Formula & Method & Remark & Band offset VBM(Al$_{0.0625}$Ga$_{0.9375}$As$_{0.625}$P$_{0.375}$) − VBM(Al$_{0.1875}$Ga$_{0.8125}$As) [eV] \\
\hline
Al$_{0.0625}$Ga$_{0.9375}$As$_{0.625}$P$_{0.375}$/Al$_{x}$Ga$_{1-x}$As (x = 0.1875) (substrate: Al$_{0.25}$Ga$_{0.75}$P(001)) & ML-HSE06 + SOC & this method failed a lab check & -0.2 \\